crystal, space group, case, method, remark, result
NiH₁₉C₂₄S₄N₉, R3, -, ML-HSE06 hybrid DFT, -, predicted energy gap 3.33 eV
Y13Al4Se3S5, Pm, (001) surface, ML-r2SCAN meta-GGA, -, surface formation energy 0.84 J/m2
ZrS₅, Cmcm, -, ML-HSE06 hybrid DFT, -, predicted energy gap 0.26 eV
Sr₅Bi₈Sb₁₂Se₂₀, P3̄m1, -, ML-HSE06 hybrid DFT, -, predicted energy gap 0.18 eV
Ba₂RhGa, R3m, -, ML-r2SCAN meta-GGA, -, ρ(300 K) 58 micro-ohm cm
LiTb₆Mg₂₂, R3m, -, ML-r2SCAN meta-GGA, -, plasma frequency ω_p 2.62 eV
Fr₃RbBa₂Pa₂Te₆S₂, P2/m, -, ML-r2SCAN+rVV10, without LO-TO splitting, highest optical phonon frequency at Γ 260 cm⁻¹
La₉Y₈ZrAl₄Pd₁₂, P4̄m2, -, ML-r2SCAN meta-GGA, -, formation enthalpy -0.70 eV atom⁻¹
ScPd₅As₃, Cmcm, -, ML-r2SCAN meta-GGA, -, plasma frequency ω_p 2.80 eV
HfIrPdZn, Cmc2₁, -, ML-r2SCAN meta-GGA, -, bulk modulus K 190 GPa
NbGe8PS10O11, Imm2, -, ML-r2SCAN meta-GGA, without LO-TO splitting, highest optical phonon frequency at Γ 1032 cm⁻¹
Mg3Ti4ReN8, C2/m, (131) surface, ML-r2SCAN meta-GGA, -, surface formation energy 1.26 J/m2